| Compound | System | Functional | VBM depth below vacuum [eV] |
|---|---|---|---|
| triple perovskite Ba3CoNb2O9 | (1 1 0) surface, from the bulk band edges | ML-r2SCAN+U | 5.7 |